Output of a DFT surrogate for materials that may not exist:

[ML-r2SCAN+rVV10] Sc2CuSi (C2/m): rigidity modulus = 52 GPa